Estimates for ideal, clean interfaces

compound; theory; remark; work per unit area to separate the interface into two free surfaces [J/m²]
Fm-3m DyH2(111) on C2/m TaTe2(20-1); ML-r2SCAN+rVV10; -; 1.4
orthorhombic RuGa₂(010)/trigonal Ge₂Sb₂Te₅(0001); ML-r2SCAN+rVV10; -; 1
monoclinic Ta₂Se₃(10-1)/tetragonal HgCdTe₂(001) [zincblende (100)]; ML-r2SCAN+rVV10; this method failed a lab check: work of separation; 0.3
P63/mmc Zn(0001) on P-3m1 Pd3P2S8(0001); ML-r2SCAN+rVV10; this method failed a lab check: work of separation; 0.2